Calculated results with some random noise added

| crystal | space group | case | theory | remark | result |
|---|---|---|---|---|---|
| diamond cubic Si | Fd-3m | Al at a Si site next to an extra, interstitial O atom | approximate HSE06 | - | energy gain upon Al_Si(-1) + O_i(0) + 2 h⁺ → Al_Si–O_i(+1) 0.97 eV |
| monoclinic HfO2 | - | Sc_Hf-Sc_Hf complex | approximate HSE06 | - | binding energy for all-neutral constituents 0.88 eV |
| TaC | Fm-3m | Ga on the Ta site paired with a Ta vacancy, rock-salt | approximate r2SCAN | The lowest form has the vacancy as far from the guest as the definition allows, so they may repel, and be kept together only by the definition | hopping barrier for long-range diffusion (in all three dimensions) 5.01 eV |
| monoclinic ZrO2 | - | single Ge atom replacing Zr next to the Sr_Zr substitutional defect | approximate HSE06 | - | equilibrium binding energy at the conduction band's bottom -0.27 eV |
| SiC | - | +1 state of Mo atom at an interstitial site, 4H, unpaired electrons: 1 | approximate r2SCAN | - | hopping barrier for long-range diffusion (within the (0 0 1) plane) 3.15 eV |
| MgO | Fm-3m | Na_Mg-V_Mg pair carrying total charge -3, rock-salt | approximate r2SCAN | The guest and the vacancy have formal charges of one sign, so they may repel, and be kept together only by the definition | diffusion barrier (in all three dimensions) 1.48 eV |
| litharge-type SnO | - | F replacing an O atom paired with an In atom occupying a Sn site | approximate HSE06 | - | binding energy in the neutral charge state 1.17 eV |
| zinc-blende GaAs | - | vacancy left by a missing As atom with Sn at a site normally held by Ga as its nearest neighbour | approximate HSE06 | Sn_Ga–v_As can rearrange into a lower defect; v_As can rearrange into a lower defect | binding energy (positive if they attract) (Sn_Ga(+1) + v_As(-1) → Sn_Ga–v_As(0)) 0.86 eV |
| α-GaN | - | F_i-H_i pair | approximate HSE06 | F_i–H_i can rearrange into a lower defect; F_i can rearrange into a lower defect | stabilization energy of the pair in F_i(-1) + H_i(+1) → F_i–H_i(0) 1.18 eV |
| alpha-quartz SiO2 | P3221 | nitrogen atom occupying an oxygen site next to substitutional zirconium on the silicon sublattice | approximate HSE06 | - | binding energy for all-neutral constituents -0.75 eV |
| sinoite (Si2N2O) | - | nitrogen in place of one oxygen atom next to oxygen replacing a nitrogen atom | approximate HSE06 | - | neutral binding energy 3.34 eV |
| ZnO | P63mc | migration of interstitial Be, wurtzite, charge +2 | approximate r2SCAN | - | migration barrier (within the (0 0 1) plane) 0.46 eV |
| HfZrO4 | Pc | N at an O site paired with W on the Hf site, an ordered alloy | approximate HSE06 | some electrons of N_O–W_Hf(-4) may be the host's own; some electrons of W_Hf(-3) may be the host's own; a level of N_O–W_Hf may be missing | pair binding energy (N_O(-1) + W_Hf(-3) → N_O–W_Hf(-4)) 0.11 eV |
| bixbyite Y2O3 | - | Y vacancy | approximate HSE06 | - | location of ε(0/-3) above the valence band edge 1.21 eV |
| hexagonal La2O3 | - | yttrium atom occupying a lanthanum site paired with the oxygen vacancy | approximate HSE06 | - | binding energy (positive if they attract) (Y_La(0) + v_O(+2) → Y_La–v_O(+2)) 0.3 eV |
| alpha-Al2O3 | R-3c | F_O-La_Al pair | approximate HSE06 | - | defect-pair binding energy for F_O(+1) + La_Al(0) → F_O–La_Al(+1) 0.65 eV |
| bulk hexagonal BN | - | S atom at an interstitial site, q = 0 | approximate HSE06 | - | energy barrier for diffusion (excluding formation) (within the (0 0 1) plane) 0.18 eV |
| rhombohedral LaAlO3 | R-3c | complex of substitutional F on the O site and the V_O defect at nearest-neighbour separation | approximate HSE06 | - | binding energy (attraction positive) for F_O(+1) + v_O(0) → F_O–v_O(+1) 0.19 eV |
| BAs | F-43m | He atom at an interstitial site carrying total charge 0, zinc-blende | approximate r2SCAN | - | migration enthalpy (in all three dimensions) 1.25 eV |
| fluorite CaF2 | - | O substituting for F next to the Ca monovacancy | approximate HSE06 | O_F–v_Ca(+1) can rearrange into a lower defect; the host may rearrange around O_F–v_Ca(+1); O_F–v_Ca can rearrange into a lower defect | +2/+1 thermodynamic level (from VBM) 0.84 eV |
| zinc-blende ZnSe | - | nearest-neighbor pair of a missing Zn atom and the Se vacancy | approximate HSE06 | - | binding energy of the +1 complex 1.26 eV |
| AlN | P63mc | interstitial boron diffusion, wurtzite, charge -1, unpaired electrons: 2 | approximate HSE06 | If the spin changes on the way, to 0 unpaired electrons, the barrier in r2SCAN could be as low as 0.70 eV; In HSE06 the form with 0 unpaired electrons is 0.08 eV lower, and its own barrier is 0.64 eV | activation energy for migration (within the (0 0 1) plane) 1.84 eV |
| bixbyite In2O3 | Ia-3 | C_O-Zn_In complex | approximate HSE06 | the host may rearrange around C_O(+4) | binding energy associated with C_O(+4) + Zn_In(-1) → C_O–Zn_In(+3) 2.32 eV |
| tetragonal SrTiO3 | - | La on the Sr site paired with Mg in place of one Ti atom | approximate HSE06 | sensitive to the host's soft mode; the perfect host can distort, which the reference lacks | complex binding energy with E_F at mid-gap -0.21 eV |
| Rh | - | interstitial B atoms, fcc | approximate r2SCAN | - | migration barrier (in all three dimensions) 2.54 eV |
| InGaZnO4 | P2/m | Sn substituting for Ga adjacent to the Ga-on-Zn substitution, an ordered alloy | approximate HSE06 | - | defect-pair binding energy for Ga_Zn(+1) + Sn_Ga(+1) → Ga_Zn–Sn_Ga(+2) -0.33 eV |
| β-Ga2O3 | C2/m | complex of substitutional Ge on the Ga sublattice and the O vacancy | approximate HSE06 | Ge_Ga–v_O(+3) has rearranged away from the named sites | fixed-charge binding energy for Ge_Ga(+1) + v_O(+2) → Ge_Ga–v_O(+3) -0.52 eV |
| diamond | - | Al_C-O_C complex | approximate HSE06 | - | ε(-1/-2) above the valence band maximum 4.66 eV |
| tetragonal rutile SnO2 | - | Nb on Sn's site next to Zn on Sn's site | approximate HSE06 | - | charge-neutral pair binding energy 3.09 eV |